Properties predicted by machine learning for materials that may not exist.

compound  symmetry  case  theory  remark  result
AlPdRu$_4$Ta$_2$ (01-15)  R-3m  -  ML-DFT-r2SCAN  -  E$_{surf}$ 2.74 J/m^2
Co$_5$O$_8$  R-3  -  ML-r2SCAN+U  -  ΔE$_f$ -1.08 eV/atom
amorphous Fe68B29Nb3  -  -  ML-DFT-r2SCAN  a learned potential made the glass  volumetric mass density 7.24 g/cm3
TaSi$_2$ (11−21) covered by Ir (001)  -  -  ML-r2SCAN+rVV10  this method failed a lab check  interfacial cleavage energy 5.46 J/m^2
glassy Ba$_{22}$In$_5$Se$_{73}$  -  -  ML-r2SCAN+rVV10  a learned potential made the glass  volumetric mass density 4.92 g/cm3
In$_{0.25}$Al$_{0.75}$As$_{0.6875}$Sb$_{0.3125}$/InAlP (In fraction 0.3125), strained to InP (110)  -  -  ML-HSE06+SOC  this method failed a lab check  CBO (In$_{0.3125}$Al$_{0.6875}$P relative to In$_{0.25}$Al$_{0.75}$As$_{0.6875}$Sb$_{0.3125}$) -0.39 eV
Pm-3m HoHg(110) on P42/mnm ZnSb2O6(100)  -  -  ML-r2SCAN+rVV10  this method failed a lab check  work of separation (WoS) 4.02 J/m^2
Se$_6$Y$_2$Zr  C2/m  -  ML-r2SCAN+rVV10  -  shear modulus 16.6 GPa
film of RuRh on SiO$_2$  -  -  ML-DFT-r2SCAN  a learned potential made the glass; this method failed a lab check  effective work function 4.50 eV
CaLa7Zn5In2Cu4  Amm2  -  ML-DFT-r2SCAN  -  shear modulus 18.7 GPa
IrLi$_2$MnS$_4$ (1 0 0)  I-4  -  ML-DFT-r2SCAN  -  E$_{surf}$ 0.58 J/m^2
Pd  Fm-3m  dilute Y solute  ML-DFT-r2SCAN  -  enthalpy of solution from the pure element -3.40 eV